Estimates from a network trained on simulations for possibly hypothetical materials

Calculations on Eu4Zn2Fe3P6Rh in P3m1 with ML-r2SCAN yield a shear modulus of 47 GPa.
Calculations on silicon-nitrogen glass (86 at.% Si and 14 at.% N, ρ = 2.269 g/cm³) with ML-r2SCAN+rVV10 (remark: a learned potential made the glass) yield a Young's modulus of 119 GPa.
With ML-r2SCAN+rVV10, we obtain for BeCaGe2As4 in I-4 a mean lattice thermal conductivity with one isotope of each element at 300 K by the Boltzmann equation in r2SCAN of 2.5 W/(m K).
Calculations on an O-site vacancy in ordered Na0.5Li0.5Mo3RhO8 in Imm2 (growth conditions most conducive to defect formation) with ML-r2SCAN with HSE06 band edges (remark: further charges may be stable) yield a formation energy with Fermi level in mid gap of 2.1 eV.
Calculations on S0.47Ge0.43Te0.1 glass with ML-r2SCAN with HSE06's shift (remark: a learned potential made the glass; this method failed a lab check) yield an estimated Tauc gap of 1.1 eV.
Calculations on amorphous B94In6 oxynitride with 27% N with ML-r2SCAN+rVV10 (remark: a learned potential made the glass) yield a density of 2.3 g/cm³.
With ML-r2SCAN+U+rVV10, we obtain for NaNbO3 in Pmma a bulk modulus of 134 GPa.
Calculations on the ML h-BN/Cd(10-10) interface with ML-r2SCAN+rVV10 with HSE06 band edges (remark: this method failed a lab check) yield an electron barrier of 2.7 eV.